Surrogate-model predictions

We ran ML-estimated HSE06 on the Cr interstitial and a single H interstitial on neighbouring sites in polar orthorhombic HfO2 (Pca21) and found that its binding energy (positive if they attract) (Cr_i(-3) + H_i(-1) → Cr_i–H_i(-4)) is 0.16 eV.
When the first-neighbour pair formed by one H atom in an interstitial position and the Te_N substitutional defect in wurtzite GaN (P63mc) is calculated with surrogate HSE06, the stabilization energy of the pair in Te_N(+1) + H_i(-1) → Te_N–H_i(0) is 1.02 eV.
We ran surrogate HSE06 on a complex of Ti at a site normally held by Al and the Ga-on-Al substitution at nearest-neighbour separation in theta-Al2O3 (C2/m) and found that its binding energy of the +1 complex is 0 eV.
We ran estimated HSE06 on a nearest-neighbor pair of a Li_i interstitial and Si on the O site in β-Ga2O3 and found that its binding energy for Si_O(-2) + Li_i(+1) → Si_O–Li_i(-1) is 1.19 eV.
We ran surrogate HSE06 on Au at a C site paired with a P atom occupying a C site in 4H-SiC (remark: shallow levels aren't counted) and found that its CBM-referenced depth of ε(-1/-2) is 0.48 eV.
When the 1NN complex of an extra Cr atom between lattice sites with one Pd atom in place of a host Si atom in diamond cubic Si is calculated with estimated HSE06, the complex binding energy, Pd_Si(0) + Cr_i(+1) → Pd_Si–Cr_i(+1) is 0.86 eV.
We ran ML-predicted HSE06 on one H atom in an interstitial position directly beside interstitial Li in quartz (SiO2) (P3221) (remark: shallow levels aren't counted) and found that its depth of the +2/0 level below the CBM is 4.19 eV.